Machine-learning estimates, not calculations

a rhombohedral Pt3Te4 (0001)/cubic AuZn (111) junction was studied in surrogate r²SCAN+rVV10, where its work of separation W_sep equals 1 J/m2.
a fcc Th (110)/orthorhombic PtGe (001) junction was studied in surrogate r²SCAN+rVV10, where its work of separation W_sep equals 3.53 J/m2.
Within surrogate r²SCAN+rVV10, an orthorhombic InS (101)/orthorhombic HfGeTe4 (010) junction is found to have a work of separation W_sep of 0.23 J/m2.
a delafossite PtCoO2 (0001)/rhombohedral Bi (01-12) junction was studied in surrogate r²SCAN+rVV10, where its work of separation W_sep equals 3.48 J/m2.
Within surrogate r²SCAN+rVV10, a trigonal TiSe2 (0001)/orthorhombic Fe3C (010) junction is found to have a work of separation W_sep of 1.81 J/m2.
a cubic LaSe (100)/bcc Cr (100) junction was studied in surrogate r²SCAN+rVV10, where its work of separation W_sep equals 1.24 J/m2.
a cubic LuRh2 (110)/rhombohedral B6P (10-11) junction was studied in surrogate r²SCAN+rVV10 (remark: this method failed a lab check: work of separation), where its work of separation W_sep equals 4.57 J/m2.
Within surrogate r²SCAN+rVV10, a hexagonal MoN (10-11)/orthorhombic Y3Ge4 (001) junction is found to have a work of separation W_sep of 3.05 J/m2.
Within surrogate r²SCAN+rVV10, a cubic Cu3Au (111)/bcc Mo (110) junction is found to have a work of separation W_sep of 3.82 J/m2.
a fcc Au (100)/zinc-blende ZnTe (111)B junction was studied in surrogate r²SCAN+rVV10 (remark: this method failed a lab check: work of separation), where its work of separation W_sep equals 1.12 J/m2.
a monoclinic Ta6S (001)/monoclinic MoO2 (100) junction was studied in surrogate r²SCAN+rVV10, where its work of separation W_sep equals 3.26 J/m2.
a cubic PtAl (110)/tetragonal AlGaAs2 (100) [zincblende (110)] junction was studied in surrogate r²SCAN+rVV10 (remark: this method failed a lab check: work of separation), where its work of separation W_sep equals 1.9 J/m2.
Within surrogate r²SCAN+rVV10, Pbam Ca2SnO4(101) on Pn-3m SiC2N4(110) is found to have a work of separation W_sep of 0.52 J/m2.
Within surrogate r²SCAN+rVV10, an orthorhombic Pd3B (110)/marcasite-type OsSb2 (101) junction (remark: this method failed a lab check: work of separation) is found to have a work of separation W_sep of 2.68 J/m2.
Within surrogate r²SCAN+rVV10, a cubic Pd13Te3 (111)/hexagonal Hf3Al3C5 (0001) junction is found to have a work of separation W_sep of 3.92 J/m2.
a β-W (110)/γ′-Cu3Al (001) junction was studied in surrogate r²SCAN+rVV10, where its work of separation W_sep equals 4.02 J/m2.